{"compound": "amorphous Al0.6Sn0.4O1.24N0.31 deposited on Si3Ge", "method": "ML-r²SCAN with hybrid band edges", "remark": "a learned potential made the glass; this method failed a lab check", "electron barrier [eV]": -0.1}